{"compound": "P-Cu₂MoS₄", "system": "H at an interstitial site", "method": "ML-DD-RSH-CAM", "remark": "further charges may be stable", "transition level above valence band (+1/0) [eV]": 1.0}
{"compound": "Ca₂B₅H₃O₁₁", "space_group": "C2, no. 5", "system": "O self-interstitial", "method": "ML-HSE06", "remark": "further charges may be stable", "transition level above valence band (+1/0) [eV]": 1.3}